| Formula | Symmetry | Theory | Estimated VBM–CBM gap [eV] |
|---|---|---|---|
| RbLi2Mn4N3S | P4mm | ML-HSE | 1.0 |
| Li2PtH4 (lithium platinum hydride) | I4/mmm | ML-HSE | 2.8 |
| Sr2CaSe3 (strontium calcium selenide) | Immm | ML-HSE | 3.1 |
| Cr3RuIn4 intermetallic | P4/mmm | ML-HSE | 0.0 |
| ordered Sc0.6In0.4N | C2/m | ML-HSE | 2.1 |
| Sr3Tl4In2Si3Br12 | Cc | ML-HSE | 2.2 |
| Al3 Ge3 I1 Na4 O12 | P-43n | ML-HSE | 5.0 |
| Cu3Cd2O8 (copper cadmium oxide) | P-1 | ML-HSE | 1.3 |
| Cl2 F4 Tc1 Tl2 | C2/m | ML-HSE | 3.5 |
| Fe16InGa15O48 (iron indium gallium oxide) | R-3 | ML-HSE | 3.5 |
| FrBe2AlO4 (francium beryllium aluminum oxide) | P-3m1 | ML-HSE | 5.2 |
| La4 N3 Sb1 | P6_3/mmc | ML-HSE | 0.0 |